ML estimates for known or invented materials (not simulated directly)

Ag2OF (P21/c) | ML-DFT (r2SCAN) | ε(0) 16
Li2HgSiSe4 (Pmn21) | ML-DFT (r2SCAN) | ε(0) 10
V2W3MoO17 (P-1) | ML-r2SCAN+U and HSE06 | ε(0) 54
Ag2Ga2TeSe3 (C2) | ML-r2SCAN and r2SCAN+rVV10 | ε(0) 11
Ge8AsP7O24F8 (P1) | ML-DFT (r2SCAN) | ε(0) 8
SrCu4O3 (P-1) | ML-DFT (r2SCAN) | ε(0) 11
CuMnSc2O5 (P-6m2) | ML-r2SCAN+U and HSE06 | ε(0) 15
CaY2F8 (Fmm2) | ML-DFT (r2SCAN) | ε(0) 8
Sr3Al2ZrO8 (P-3m1) | ML-r2SCAN and r2SCAN+rVV10 | ε(0) 24
BaFe2S3O13 (Pnma) | ML-DFT (r2SCAN) | ε(0) 10
Sc2Mo2OF11 (P21/c) | ML-r2SCAN+U and HSE06 | ε(0) 8
HgS8 (C2) | ML-r2SCAN and r2SCAN+rVV10 | ε(0) 7
NaSrBr3 (R-3) | ML-DFT (r2SCAN) | ε(0) 6.0
Y2CoRuO6 (P21/c) | ML-r2SCAN+U and HSE06 | ε(0) 18
SrNi3Ti4O12 (Im-3) | ML-r2SCAN+U | ε(0) 146
LiPr3LuGaO8 (P4nc) | ML-r2SCAN+U | ε(0) 23